Formula; Space group; System; Functional; E_mig [eV]
cubic SrCaRuH6; F-43m; Sr vacancy diffusion, ion charge: 2, path: the easiest; ML-HSE06 on a learned potential's paths; 2.14
HfCoP; Pnma; Co migration by the interstitial mechanism, path: the easiest; ML-r2SCAN on a learned potential's paths; 1.69
orthorhombic ordered W0.5Mo0.5Pt2; Pmmm; W vacancy diffusion, path: the easiest; ML-r2SCAN on a learned potential's paths; 2.49
Zr3Zn; P63/mmc; Zr migration by the interstitial mechanism, path: the easiest; ML-r2SCAN on a learned potential's paths; 0.39
cubic zinc metaborate; Fd-3m; Zn interstitial migration, ion charge: 2, path: the easiest; ML-HSE06 on a learned potential's paths; 0.57
monoclinic CrSnF4; C2/c; F interstitial migration, ion charge: 1, path: the easiest; ML-HSE06 on a learned potential's paths; 0.24
rhombohedral InZrSe3; R-3; Zr vacancy diffusion, ion charge: 2, path: the easiest; ML-HSE06 on a learned potential's paths; 1.39
orthorhombic Ba3GeO; Pnma; Ge vacancy diffusion, ion charge: 2, path: the easiest; ML-HSE06 on a learned potential's paths; 1.55
PdO; Fm-3m; O migration by the vacancy mechanism, charge: -2, path: the easiest; ML-r2SCAN on a learned potential's paths; 2.23
tetragonal SrAs2; I4/mcm; Sr vacancy diffusion, ion charge: 2, path: the easiest; ML-HSE06 on a learned potential's paths; 0.82
monoclinic Mn2ZnGa2; C2/m; Mn interstitial migration, path: the easiest; ML-r2SCAN on a learned potential's paths; 0.56
orthorhombic BaPdIn4; Pmma; In interstitial migration, path: the easiest; ML-r2SCAN on a learned potential's paths; 0.17
hexagonal Sn2S; P63/mmc; S vacancy diffusion, path: the easiest; ML-r2SCAN on a learned potential's paths; 0.96
orthorhombic Ca6Pd2Ga; Cmme; Ca vacancy diffusion, path: the easiest; ML-r2SCAN on a learned potential's paths; 0.37
cubic Sc3Sb5O12; I-43m; O vacancy diffusion, ion charge: -2, path: the easiest; ML-HSE06 on a learned potential's paths; 0.54
monoclinic Ba3AlP3; P21/c; Ba interstitial migration, ion charge: 3, path: the easiest; ML-r2SCAN on a learned potential's paths; 0.56
tetragonal silver aluminum diselenide; I-42d; Ag interstitial migration, ion charge: 1, path: the easiest; ML-HSE06 on a learned potential's paths; 0.05
tetragonal CdSb2O4; P42/mbc; O vacancy diffusion, ion charge: -2, path: the easiest; ML-r2SCAN on a learned potential's paths; 0.57
ZnB9N; R-3m; Zn migration by the vacancy mechanism, charge: 2, path: the easiest; ML-HSE06 on a learned potential's paths; 0.78
orthorhombic BaSi4O9; Pmmn; Ba interstitial migration, ion charge: 2, path: the easiest; ML-HSE06 on a learned potential's paths; 3.40
rhombohedral NiMnF6; R-3; F vacancy diffusion, ion charge: -1, path: the easiest; ML-r2SCAN+U on a learned potential's paths; 0.81
orthorhombic Cd14SnSe16; Cmm2; Cd interstitial migration, ion charge: 2, path: the easiest; ML-HSE06 on a learned potential's paths; 0.62
monoclinic Y2Mg2N3; C2/m; N interstitial migration, path: the easiest; ML-r2SCAN on a learned potential's paths; 1.28
Y2PdZn7; P-4m2; Pd migration by the vacancy mechanism, path: the easiest; ML-r2SCAN on a learned potential's paths; 1.26